Properties predicted by machine learning for materials that may not exist.

NbMoSe4 (2L) by ML-r2SCAN+rVV10 (remark: this method failed a lab check) -> W_sep 0.373 J m-2
Be4HgSe5 in R-3m by ML-r2SCAN, quasi-harmonic to first order -> mean linear thermal expansion coefficient at 300 K from r2SCAN 9.1 ppm/K
YGa0.75Lu0.25O3/PbZr0.25Ge0.75O3 heterojunction, pseudomorphic on SrTiO3(001) by an ML model of a dielectric-dependent hybrid+SOC (remark: this method failed a lab check) -> valence band lineup (YGa0.75Lu0.25O3 measured from PbZr0.25Ge0.75O3) -0.78 eV
Cd4Se3S in P-43m, Ge(Se) defect by ML-r2SCAN+rVV10 with HSE06 band edges (remark: further charges may be stable) -> (0/-1) charge transition level above the VBM 1.30 eV
melt-quenched amorphous aluminum silicon tantalum oxide (Si/(Al+Si+Ta) = 0.2, Ta/(Al+Si+Ta) = 0.03) by ML-hybrid DFT (HSE06) (remark: a learned potential made the glass) -> predicted Eg (with band tails) 5.41 eV
In (indium) in I4/mmm, dilute Sr solute by ML-DFT (r2SCAN) -> E_sol relative to the pure solute element -1.43 eV
V3Cu9Te2Se4S6 in Pnn2 by ML-r2SCAN+D4 -> G 21.7 GPa
NaCaAlZn in Imm2, (100) surface by ML-RPBE -> RPBE adsorption energy of OH -1.72 eV